A fitted model's guesses for real and hypothetical materials (not calculations):

We ran ML-r2SCAN on the (3 3 1) facet of AlMnNi2 (Fm-3m) and found that its tensile surface stress averaged over directions is 2.32 N/m.
When the (0 0 1) facet of Co2ScSi (P4/mmm) is calculated with ML-r2SCAN, the tensile surface stress averaged over directions is 2.16 N/m.
When the (1 0 0) facet of Rh2GdO4 (Fd-3m) is calculated with ML-r2SCAN, the tensile surface stress averaged over directions is 0.45 N/m.
We ran ML-r2SCAN+rVV10 on the (1 0 0) facet of PuK2O2Cl4 (C2/m) and found that its tensile surface stress averaged over directions is 0.04 N/m.
When the (1 0 0) facet of IrFeHfLa (F-43m) is calculated with ML-r2SCAN, the tensile surface stress averaged over directions is 1.36 N/m.
We ran ML-r2SCAN on the (1 1 0) facet of Al4Ca (I4/m) and found that its tensile surface stress averaged over directions is 0.98 N/m.
When the (01-111) facet of PdMnS2 (R-3m) is calculated with ML-r2SCAN+rVV10, the tensile surface stress averaged over directions is 0.51 N/m.
When the (110) surface of Li2GeTe2Se (Cmc21) is calculated with ML-r2SCAN+rVV10, the tensile surface stress averaged over directions is 0.12 N/m.